Estimates for ideal, clean interfaces

Task: estimate the surrogate r2SCAN+rVV10 result for the cubic HfRu(110)/hcp Tl(10-11) interface.
Answer: work of separation per unit area 2.03 J/m²

Q: What does surrogate r2SCAN+rVV10 give for the rutile RuO2(110)/cubic Ge(100) interface (remark: this method failed a lab check: work of separation)?
A: The work of separation per unit area is 2.07 J/m².

Task: estimate the surrogate r2SCAN+rVV10 result for the hexagonal TaS2(0001)/orthorhombic SiS2(010) interface (remark: this method failed a lab check: work of separation).
Answer: work of separation per unit area 0.22 J/m²

Task: estimate the surrogate r2SCAN+rVV10 result for the Co2Si-structured Ni2Si(100)–Cu(001) interface (remark: this method has passed no lab check, and failed one on pairs that react).
Answer: interface separation energy 3.24 J/m²

Q: What does surrogate r2SCAN+rVV10 give for the C40-structured VSi2(0001)–Ir(111) interface (remark: this method has passed no lab check, and failed one on pairs that react)?
A: The interface separation energy is 5 J/m².

Q: What does surrogate r2SCAN+rVV10 give for the cubic LaZn(110)/cubic TaC(100) interface?
A: The work of separation per unit area is 2.25 J/m².

Q: What does surrogate r2SCAN+rVV10 give for the scheelite-structured LiYF4(112)–In(101) interface (remark: this method failed a lab check: a work of adhesion's change between two substrates)?
A: The interface separation energy is 0.27 J/m².

Q: What does surrogate r2SCAN+rVV10 give for the orthorhombic Y4C5(010)/monoclinic CoGe(100) interface?
A: The work of separation per unit area is 3.12 J/m².

Q: What does surrogate r2SCAN+rVV10 give for the monoclinic Nb6C5(11-1)/orthorhombic IrGe(001) interface?
A: The work of separation per unit area is 3.47 J/m².

Task: estimate the surrogate r2SCAN+rVV10 result for the TaN(10-10) (P-6m2)/hexagonal InGaO3(0001) interface (remark: this method failed a lab check: work of separation).
Answer: work of separation per unit area 1.11 J/m²

Task: estimate the surrogate r2SCAN+rVV10 result for I-42d CuInTe2(001) on P-31m CdAs2O6(10-11).
Answer: work of separation per unit area 0.51 J/m²

Task: estimate the surrogate r2SCAN+rVV10 result for the antiperovskite Ti3AlN(110)/rhombohedral BiFeO3(11-20) interface (remark: this method failed a lab check: work of separation).
Answer: work of separation per unit area 4.72 J/m²